ML-DFT-HSE06 gives Ag vacancy in Ag2CuMnO4 [P1] (remark: further charges may be stable) a trap level E_t − E_v (0/-1) of 0.25 eV.

ML-r²SCAN+rVV10 with HSE06 band edges predicts that Sr replacing Na (Sr_Na) in Pt2NaTe3 [No. 164] (remark: further charges may be stable) has a trap level E_t − E_v (0/-1) of 0.97 eV.

ML-DFT-HSE06 gives La on Ga's site in GaAl7O12 [R-3] (remark: further charges may be stable) a trap level E_t − E_v (0/-1) of 6.89 eV.

ML-DFT-HSE06 gives Si replacing vanadium (Si_V) in strontium vanadate fluorapatite (V3Sr5O12F) (remark: further charges may be stable) a trap level E_t − E_v (0/-1) of 1.44 eV.